Estimated by a model fitted to DFT

Within ML-estimated HSE06, interstitial Cr beside Cl substituting for O in MgO (Fm-3m) is found to have a binding energy of the complex formed via Cl_O(+1) + Cr_i(+2) → Cl_O–Cr_i(+3) of -0.86 eV.
Within surrogate HSE06, substitutional As on the Ge sublattice paired with substitutional Te on the Ge sublattice in diamond-cubic Ge is found to have a E_B (neutral) of 0.29 eV.
Within surrogate HSE06, Cl on the O site paired with a Li_i interstitial in hexagonal La2O3 is found to have a charge-conserving binding energy for Cl_O(0) + Li_i(0) → Cl_O–Li_i(0) of 0.35 eV.
Within surrogate HSE06, a complex of C substituting for O and a vacancy on the Al site in θ-Al2O3 is found to have a binding energy (positive if they attract) (Fermi level at the conduction band's bottom) of -2.12 eV.
Within ML-HSE06, C on O's site next to Te on O's site in monoclinic ZrO2 is found to have a pair binding energy for a Fermi level at the conduction band's bottom of 0.3 eV.
Phosphorus substituting for silicon next to scandium in place of one silicon atom in α-quartz SiO2 (P3221) was studied in estimated HSE06, where its binding energy with pair and constituents neutral equals 6.52 eV.
Within estimated HSE06, a single W atom replacing Hf directly beside substitutional As on the Hf site in monoclinic HfO2 is found to have a binding energy for As_Hf(-3) + W_Hf(0) → As_Hf–W_Hf(-3) of 0.4 eV.
Within ML-estimated HSE06, substitutional Ga on the N site in the first coordination shell of Mg at a site normally held by Al in 2H-AlN is found to have a Fermi-level-dependent binding energy at the valence band's top of 2.66 eV.
Within estimated HSE06, C on O's site next to Sr on Be's site in wurtzite BeO (P63mc) is found to have a binding energy (positive if they attract) (between neutral defects) of 1.64 eV.
Ga on the Zn sublattice as a nearest neighbour of Al on the Zn sublattice in zinc-blende ZnS was studied in ML-predicted HSE06, where its binding energy evaluated at the conduction band's bottom equals 0.59 eV.
A single Al atom replacing Hf and the Na_Zr substitutional defect side by side in Hf0.5Zr0.5O2 in hafnia's polar orthorhombic form, with Hf and Zr in alternate (001) planes was studied in ML-estimated HSE06, where its neutral binding energy equals 1.4 eV.
Within ML-estimated HSE06, a missing Si atom paired with a Cr interstitial in silicon is found to have an association energy for v_Si(-1) + Cr_i(+1) → v_Si–Cr_i(0) of 2.44 eV.
A nearest-neighbor pair of a Mn interstitial and Y on the Hf site in HfSiO4 (I41/amd) was studied in surrogate HSE06, where its binding energy (positive if they attract) (Y_Hf(-1) + Mn_i(+2) → Y_Hf–Mn_i(+1)) equals 1.05 eV.
Within surrogate HSE06, the Hf_Ga-Na_Ga complex in monoclinic Ga2O3 is found to have a reaction energy gain for Hf_Ga(+1) + Na_Ga(-2) → Hf_Ga–Na_Ga(-1) of 1.02 eV.
Within ML-estimated HSE06, the As_Si-Bi_Si pair in 4H-SiC is found to have a E_B (neutral) of 1.33 eV.
Ca in place of one Ga atom beside As replacing a Ga atom in wurtzite GaN (P63mc) was studied in surrogate HSE06, where its neutral complex dissociation energy equals 2.73 eV.
Cl substituting for As and a single Te atom replacing As on neighbouring sites in zinc-blende GaAs was studied in surrogate HSE06, where its binding energy (positive if they attract) (between neutral defects) equals 0.3 eV.
Within ML-estimated HSE06, a Ni interstitial beside Li in place of one B atom in h-BN (P63/mmc) is found to have a neutral-state association energy of 4.5 eV.
Within surrogate HSE06, Ag at a site normally held by Zn next to Sc at a site normally held by Zn in wurtzite ZnO is found to have a complex binding energy for total charge 0 of 0.58 eV.
The Be_Ge-F_i pair in quartz-type GeO2 was studied in surrogate HSE06, where its energy gain upon Be_Ge(-2) + F_i(-1) → Be_Ge–F_i(-3) equals -1.46 eV.
The nearest-neighbour pair of interstitial F and substitutional Li on the Ti site in rutile TiO2 was studied in surrogate HSE06, where its binding energy (positive if they attract) (Li_Ti(-3) + F_i(-1) → Li_Ti–F_i(-4)) equals 0.09 eV.
Within ML-HSE06, the Sn_Si-Zr_Si complex in β-Si3N4 is found to have a binding energy associated with Sn_Si(0) + Zr_Si(0) + h⁺ → Sn_Si–Zr_Si(+1) of -0.09 eV.
A complex of C on the O site and Hf on the Si site in Si2N2O (Cmc21) was studied in ML-predicted HSE06, where its binding energy (positive if they attract) (Fermi level at the conduction band's bottom) equals -0.73 eV.
Re occupying one W site as a nearest neighbour of a single Si atom replacing W in 2H-WS2 was studied in ML-HSE06, where its complex binding energy for total charge 0 equals 0.46 eV.
Phosphorus substituting for arsenic paired with a F_i interstitial in zinc-blende AlAs was studied in ML-estimated HSE06, where its binding energy in the neutral charge state equals 0.24 eV.
Within ML-predicted HSE06, a Cr interstitial paired with a H_i interstitial in C (Fd-3m) is found to have an energy lowering upon pairing, Cr_i(+1) + H_i(0) → Cr_i–H_i(+1) of 2.9 eV.
Within ML-HSE06, C on O's site next to F on O's site in rutile SnO2 is found to have a fixed-charge binding energy for C_O(+4) + F_O(+1) → C_O–F_O(+5) of -1.06 eV.
Lu on Zr's site next to Y on Si's site in zircon (ZrSiO4) was studied in ML-estimated HSE06, where its binding energy associated with Lu_Zr(-1) + Y_Si(0) → Lu_Zr–Y_Si(-1) equals 0.2 eV.
The B_In substitutional defect and a single Hf atom replacing Ga on neighbouring sites in CuAu-I ordered InGaAs2 (an ordered alloy) was studied in surrogate HSE06, where its charge-neutral pair binding energy equals 0.11 eV.
A nearest-neighbor pair of a H atom at an interstitial site and Lu substituting for In in zinc-blende InP was studied in surrogate HSE06, where its reaction energy gain for Lu_In(0) + H_i(+1) → Lu_In–H_i(+1) equals 0.21 eV.